Estimates for ideal, clean interfaces

| Compound | Theory | Remark | Result |
|---|---|---|---|
| Pnnm FeP2(010) covered by Fm-3m CaS(100) | surrogate r2SCAN+rVV10 | - | work of separation (WoS) 0.5 J m-2 |
| I4/mmm Sr4P2O(101) on Fm-3m Rb2S(111) | surrogate r2SCAN+rVV10 | - | work of separation (WoS) 0.4 J m-2 |
| Im-3m V(110) on Pm-3m TaIr3(100) | surrogate r2SCAN+rVV10 | - | work of separation (WoS) 6.3 J m-2 |
| P4/mmm K2PdCl4(001) covered by P4/mmm TiAl(001) | surrogate r2SCAN+rVV10 | this method failed a lab check: work of separation | work of separation (WoS) 0.3 J m-2 |
| Cmcm VB(010) covered by P-3m1 Zr5Te6(10-11) | surrogate r2SCAN+rVV10 | - | work of separation (WoS) 2.3 J m-2 |
| Im-3m Ta(110) covered by Pm-3m BaMoO3(100) | surrogate r2SCAN+rVV10 | - | work of separation (WoS) 3.6 J m-2 |
| Cmc21 Rb2S3(100) on Fddd Sc2Se3(001) | surrogate r2SCAN+rVV10 | - | work of separation (WoS) 0.8 J m-2 |
| I4/mcm Pt3Ge(101) covered by Cmcm ScGe(010) | surrogate r2SCAN+rVV10 | - | work of separation (WoS) 3 J m-2 |
| Fd-3m SrPd2(111) covered by P4/mmm FePt(100) | surrogate r2SCAN+rVV10 | - | work of separation (WoS) 2.3 J m-2 |
| Cmcm BaPd(010) on P-43m Cu3VSe4(110) | surrogate r2SCAN+rVV10 | this method failed a lab check: work of separation | work of separation (WoS) 1.4 J m-2 |
| P6/mmm ZrB2(0001) covered by Pnma SrRuO3(100) | surrogate r2SCAN+rVV10 | - | work of separation (WoS) 4 J m-2 |
| I4_1/amd SrCu2O2(100) covered by Cmcm Ta3N5(110) | surrogate r2SCAN+rVV10 | - | work of separation (WoS) 1.5 J m-2 |
| P-6m2 WC(10-11) covered by P6_3/mmc TaS2(0001) | surrogate r2SCAN+rVV10 | - | work of separation (WoS) 2.1 J m-2 |
| Pt(001) on ScB2(10−11) (aluminium diboride structure) | surrogate r2SCAN+rVV10 | this method has passed no lab check, and failed one on pairs that react | interfacial cleavage energy 4.6 J m-2 |
| Fm-3m ThSe(100) covered by Pm-3m ThRh3(100) | surrogate r2SCAN+rVV10 | - | work of separation (WoS) 4 J m-2 |
| P4/nmm BaHI(001) covered by P-3m1 La2O2S(0001) | surrogate r2SCAN+rVV10 | - | work of separation (WoS) 0.2 J m-2 |